Surrogate-model predictions

When Nb4N5(100) on BaHCl(001) is calculated with ML-r²SCAN+rVV10 (remark: this method failed a lab check: work of separation), the work of separation is 0.69 J/m². When Zr2Se(010) on Cu2CdSiS4(010) is calculated with ML-r²SCAN+rVV10 (remark: this method failed a lab check: work of separation), the work of separation is 1.89 J/m².